# Neural-network predictions for real and hypothetical materials (not calculations)

We ran ML-hybrid DFT (HSE06) on DyCuTeCO (Cmmm) and found that its optical anisotropy Δn is 0.473.
We ran ML-r2SCAN and r2SCAN+rVV10 on Ag3SnBi5Te11 (C2/m) and found that its optical anisotropy Δn is 0.627.
When CaC2O5 (Pbam) is calculated with ML-DFT (r2SCAN), the optical anisotropy Δn is 0.193.
When AsSI (R3m) is calculated with ML-HSE06+D3, of the electrons alone, at long wavelengths, the optical anisotropy Δn is 1.131.